A machine-learned model estimated all of the following values to approximate the stated functional; they are not calculations or measurements. Some random noise has been added.

In ML-predicted HSE06, the neutral binding energy (referenced to the two isolated neutral defects, positive if pairing is favoured) associated with germanium containing the N-on-Ge substitution and a substitutional Ba atom as nearest neighbours is 2.8 eV.
Here the pair binding energy for the first-neighbour pair formed by the P-on-Ge substitution and the Pt interstitial in SiGe (F-43m) (remark: all defects neutral) is given by ML-predicted HSE06 as 0.9 eV.
For the pairing energy (isolated neutral defects minus neutral pair, positive if bound) of Mn at a site normally held by Ge and Cd on the Ge sublattice side by side in SiGe, ML-predicted HSE06 yields 0.4 eV.
Evaluating the total binding energy (energy released on assembling the neutral cluster from isolated neutral defects) for a single In3BeV defect in Si (Fd-3m) with ML-predicted HSE06 gives 6.5 eV.
Going by ML-predicted HSE06, the complex binding energy (sum of the two neutral formation energies minus that of the neutral pair) for a defect pair in SiGe, ordered as zinc blende (the real alloy is random) with Sr substituting for Si next to vanadium occupying one Ge site should be about 3.00 eV.
Using ML-predicted HSE06, we find that the neutral-pair binding energy for a defect pair in SiGe with La substituting for Si next to a single Cr interstitial is about 2.0 eV.
